Values estimated by a neural network for known or invented materials (not simulated directly)

crystal	symmetry	functional	predicted E_gap [eV]
ScCoBi2O6	P3m1	ML-DFT (r2SCAN)	1.27
Cs6Y6Ti12O35	C2/c	ML-r²SCAN+U+rVV10	0.69